Crystal  Space group  Method  Result
C$_9$H$_{21}$Cl$_2$N$_3$OPt  P-1  ML-r2SCAN+rVV10  effective mass of electrons 6.1 m0
silver scandium oxide Ag$_3$ScO$_3$  P-1  ML-r2SCAN  ε$_s$ 16.2